# ML estimates (not first-principles results)

We ran ML-r²SCAN on CoV3O8 [Iba2, #45] (remark: without LO-TO splitting) and found that its ω_max(Γ) is 967 1/cm. We ran ML-r²SCAN on glassy HfO2–Nb2O5–SiO2 (63.3 mol% HfO2, 13 mol% Nb2O5, 23.7 mol% SiO2) (remark: a learned potential made the glass) and found that its static dielectric constant ε_0 is 15.0.